The following values are all machine-learning estimates of the named functional's results, rather than calculations or measurements. Some random noise has been added.

If you need the binding energy Eb (energy released on pairing) for neutral pair from neutral constituents for an Al_B-H_As pair in zinc-blende boron arsenide, ML-HSE06 gives 1.9 eV.
The binding energy (positive if they attract) (between neutral defects) for a vacancy of Ga next to interstitial Hf in zinc-blende GaP (F-43m), according to ML-HSE06, is 5.29 eV.
We consider Au (111) in contact with Nb-ended aluminium diboride-type NbB2 (0001) across an interface containing 10.0 Cr atoms per square nanometre (remark: this method has passed no lab check, and failed one on pairs that react), for which the ML-r²SCAN+rVV10 work of separation (relaxed, with the impurity staying on whichever surface gives the lower energy) is about 3.96 J m⁻².
With ML-r2SCAN, the interface segregation energy (referenced to the dopant inside the semiconductor, negative if the best interface site attracts it) for the ZrSi2 (C49)/Ge (001) interface with an interstitial Li atom (remark: an idealized interface) is -0.53 eV.
At the ML-HSE06 level, the association energy (positive means attraction) for neutral pair from neutral constituents for a defect pair of substitutional Nb and substitutional S in diamond-cubic Ge (Fd-3m) is 2.06 eV.
For the segregation energy (best interface site versus semiconductor bulk, negative values favour pile-up) of the Zn_Si substitutional defect located at the Si (110)/TiPt3 (relaxed from COD 1539263) boundary (remark: an idealized interface), ML-r2SCAN yields -1.6 eV.
[ML-HSE06] The complex binding energy (neutral pair from neutral constituents, isolated defects minus complex) for the beryllium-tellurium pair (Be_Ga–Te_P) in GaP is 2.1 eV.
Question: For interstitial S next to Cl on the O site in cuprite (Cu2O), what is the pairing energy (neutral defects, positive if bound) in ML-HSE06? Answer: 2.26 eV.
For N substituting for Si at the buried interface of Ti3Rh5-covered Si (111) (remark: an idealized interface), the solute segregation energy (energy with the dopant at its preferred interface site less that with it in the semiconductor) at the ML-r2SCAN level of theory is about -2.4 eV.
The ML-r2SCAN functional places the minimum segregation energy (interface minus semiconductor interior, at the most favourable site) for one Al atom in place of a host Ge atom at the boundary between Ge (110) and a film of ScSi (remark: an idealized interface) at -0.8 eV.
For the cumulative binding energy for a vacant site bordered by one Be and one Si in substitutional positions in α-Ge (remark: all defects neutral), the ML-HSE06 value is 0.51 eV.
Note on a single Cl interstitial at the interface between NbO (relaxed from COD 1010410) and Si (111) (remark: an idealized interface): segregation energy per atom (most stable interface position minus a position inside the semiconductor) with ML-r2SCAN is about -3.70 eV.
Q: What is the ML-r2SCAN relaxed separation work for Rh (111) bonded to calcite-type CaCO3 (10-14) with 2.5e14 H atoms per square centimetre in between (remark: not checked against measurements)? A: 0.4 J m⁻².
